Output of a DFT surrogate for possibly hypothetical materials

At the ML-DFT (r2SCAN) level, ZrIr2Zn [C2/m] shows a sunlight absorbed by an opaque piece of 42.7 %.
At the ML-DFT (r2SCAN) level, RuW₅Zr₂ [I4/mmm, tetragonal] shows a sunlight absorbed by an opaque piece of 35.7 %.